Compound  Functional  Remark  Electron barrier [eV]
OsB2/ZnS(001) interface  ML-r²SCAN with HSE06 band edges  this method failed a lab check  1.2